crystal, symmetry, system, theory, result
VAu (103), "P4/mmm, No. 123", -, ML-r²SCAN, surface energy 1.75 J/m2
Ag3VO4, C2, "Ag and V on each other's sites, charge: 0", ML-r²SCAN, energy to exchange two nearby atoms 3.12 eV